amorphous (Al₂O₃)₀.₉₀₅(TeO₂)₀.₀₉₅; ML-r²SCAN+rVV10 (remark: a learned potential made the glass); Young's modulus 158 GPa
amorphous Co₄₅Ga₁₉B₃₆; ML-DFT-r2SCAN (remark: a learned potential made the glass; the modulus is about 15% above a fully relaxed glass's); Young's modulus 176 GPa
amorphous Zr₄₅Ta₃₂Cu₁₄Ti₉; ML-DFT-r2SCAN (remark: a learned potential made the glass; the modulus is about 15% above a fully relaxed glass's); Young's modulus 81 GPa
amorphous Ta₅₈Al₄₂; ML-r²SCAN+rVV10 (remark: a learned potential made the glass); Young's modulus 160 GPa
amorphous S85B12Ti3 oxynitride with 50% N; ML-r²SCAN+rVV10 (remark: a learned potential made the glass); Young's modulus 54 GPa
amorphous Si₇₅B₈C₇N₁₀ (at.%, 2.811 g/cc); ML-r²SCAN+rVV10 (remark: a learned potential made the glass); Young's modulus 169 GPa
amorphous (B₂O₃)₀.₃₁₆(SiO₂)₀.₅₂₆(TeO₂)₀.₁₅₈; ML-r²SCAN+rVV10 (remark: a learned potential made the glass); Young's modulus 39.2 GPa
amorphous Nb55Ga24Ti11Al10 oxide; ML-r²SCAN+rVV10 (remark: a learned potential made the glass); Young's modulus 83 GPa
amorphous Zn51Sn31In18 oxide; ML-r²SCAN+rVV10 (remark: a learned potential made the glass); Young's modulus 110 GPa
glassy Al-W-Zr-O (cation ratio Al:W:Zr = 82:16:2); ML-r²SCAN+rVV10 (remark: a learned potential made the glass); Young's modulus 124 GPa
amorphous Nb₀.₇₂Y₀.₁₉B₀.₀₉O₀.₉₀₉N₀.₈₇₄; ML-r²SCAN+rVV10 (remark: a learned potential made the glass); Young's modulus 123 GPa
amorphous (Bi₂O₃)₀.₃₉₉(SiO₂)₀.₆₀₁; ML-r²SCAN+rVV10 (remark: a learned potential made the glass); Young's modulus 55 GPa
amorphous C₆₀H₄₀ (2.461 g/cc); ML-r²SCAN+rVV10 (remark: a learned potential made the glass); Young's modulus 390 GPa
amorphous Si55Hf45 oxide; ML-r²SCAN+rVV10 (remark: a learned potential made the glass); Young's modulus 85 GPa
amorphous Al₀.₈₃Ti₀.₁₇O₁.₃₈N₀.₁₃₇; ML-r²SCAN+rVV10 (remark: a learned potential made the glass); Young's modulus 163 GPa
glassy Hf21La7.5Si3.9Al3.2O61.1N3.2; ML-r²SCAN+rVV10 (remark: a learned potential made the glass); Young's modulus 119 GPa
amorphous Si47Ti32B21 oxide; ML-r²SCAN+rVV10 (remark: a learned potential made the glass); Young's modulus 58 GPa
amorphous Al43Mo32Si25 oxynitride with 21% N; ML-r²SCAN+rVV10 (remark: a learned potential made the glass); Young's modulus 119 GPa
amorphous (GeO₂)₀.₈₉(HfO₂)₀.₁₁; ML-r²SCAN+rVV10 (remark: a learned potential made the glass); Young's modulus 50.1 GPa
amorphous (ZrO₂)₀.₉₂(SrO)₀.₀₈; ML-r²SCAN+rVV10 (remark: a learned potential made the glass); Young's modulus 130 GPa
amorphous (HfO₂)₀.₅₁₇(TeO₂)₀.₃₆(La₂O₃)₀.₁₂₄; ML-r²SCAN+rVV10 (remark: a learned potential made the glass); Young's modulus 79 GPa
amorphous Nb₃₈Sb₃₈Se₂₄; ML-r²SCAN+rVV10 (remark: a learned potential made the glass); Young's modulus 60 GPa
amorphous N₁₅Se₆₆S₁₉; ML-r²SCAN+rVV10 (remark: a learned potential made the glass); Young's modulus 13.3 GPa
amorphous (TiO₂)₀.₇₀₁(Nb₂O₅)₀.₁₄₉(Bi₂O₃)₀.₁₄₉; ML-r²SCAN+rVV10 (remark: a learned potential made the glass); Young's modulus 90 GPa